CaIn2GeS6 (C2/c, no. 15) by ML-r2SCAN+rVV10 -> hole density-of-states effective mass 2.20 m₀
NaAgFeS3 (Pnma, no. 62) by ML-r2SCAN -> hole density-of-states effective mass 3.50 m₀
ZnMnS2 (P-4m2, no. 115) by ML-r2SCAN+rVV10 -> hole density-of-states effective mass 3.33 m₀
Fr2PuCl4Br2 (C2/m, no. 12) by ML-r2SCAN+rVV10 -> hole density-of-states effective mass 4.7 m₀
C7H9TiSe2 (P-1, no. 2) by ML-r2SCAN+rVV10 -> hole density-of-states effective mass 10.5 m₀
K3TeF (Pm-3m, no. 221) by ML-r2SCAN+rVV10 -> hole density-of-states effective mass 3.67 m₀
Rb4PaTeIBr11 (I4mm) by ML-r2SCAN+rVV10 -> hole density-of-states effective mass 9.1 m₀
P3Ir3Sb4 (I-43d) by ML-r2SCAN -> hole density-of-states effective mass 2.93 m₀
I2Mo3O10 (C2/c, no. 15) by ML-r2SCAN -> hole density-of-states effective mass 3.27 m₀
K5Li5Ag2I12 (C2/m, no. 12) by ML-r2SCAN+rVV10 -> hole density-of-states effective mass 3.30 m₀
AgAlTe2 (silver aluminum telluride) (I-42d, no. 122) by ML-r2SCAN+rVV10 -> hole density-of-states effective mass 0.73 m₀
AgEuI3 (Cmcm) by ML-r2SCAN+rVV10 -> hole density-of-states effective mass 21.0 m₀
Th3(BO3)4 (I-43d, no. 220) by ML-r2SCAN -> hole density-of-states effective mass 9.0 m₀
Ni2VAlO6 (Pnma) by ML-r2SCAN+U -> hole density-of-states effective mass 6.9 m₀
CH4InAs2O7 (P21/c, no. 14) by ML-r2SCAN -> hole density-of-states effective mass 8.6 m₀
SnBrF (Pnma) by ML-r2SCAN -> hole density-of-states effective mass 2.70 m₀